Estimated by a model fitted to DFT

Calculations on P63/mmc LiO (0001) with a P63/mmc ZrNi3 (0001) overlayer with ML-predicted r2SCAN+rVV10 (remark: this method failed a lab check: work of separation) yield a W_sep of 1.4 J/m2. With ML-predicted r2SCAN+rVV10, we obtain for P4/nmm Bi2OS2 (001) with a Pm-3m TiIr3 (111) overlayer (remark: this method failed a lab check: work of separation) a W_sep of 1.9 J/m2. Calculations on I4/mcm Ta2B (001) with a P63/mmc PtSn (10-10) overlayer with ML-predicted r2SCAN+rVV10 yield a W_sep of 3.1 J/m2. Calculations on R-3m CuRhO2 (10-14) with a Pnma TcP3 (100) overlayer with ML-predicted r2SCAN+rVV10 yield a W_sep of 2 J/m2. Calculations on P63/mmc Ru(0001) on Pm-3n V3Sb(100) with ML-predicted r2SCAN+rVV10 yield a W_sep of 4.6 J/m2. Calculations on Immm RbO (011) with a F-43m BeSe (110) overlayer with ML-predicted r2SCAN+rVV10 yield a W_sep of 0.3 J/m2. Calculations on Pnma SnSe (100) with a P63/mmc Re (10-10) overlayer with ML-predicted r2SCAN+rVV10 (remark: this method failed a lab check: work of separation) yield a W_sep of 2 J/m2. With ML-predicted r2SCAN+rVV10, we obtain for P63/mmc Dy (10-10) with a Fm-3m ErAs (100) overlayer a W_sep of 1.8 J/m2. Calculations on Pnma SrZnO2 (001) with an I4/mmm Na2HgO2 (001) overlayer with ML-predicted r2SCAN+rVV10 yield a W_sep of 0.6 J/m2. Calculations on Imm2 Cu2SnTe3 (101) with a P-3m1 SiTe2 (10-10) overlayer with ML-predicted r2SCAN+rVV10 yield a W_sep of 0.6 J/m2. Calculations on P-4m2 AlInP2(100) [zincblende (110)] on Fm-3m Rb2PbCl6(110) with ML-predicted r2SCAN+rVV10 yield a W_sep of 1.1 J/m2. With ML-predicted r2SCAN+rVV10, we obtain for Fm-3m Cu(111) on Cmcm YSi(010) a W_sep of 2.4 J/m2.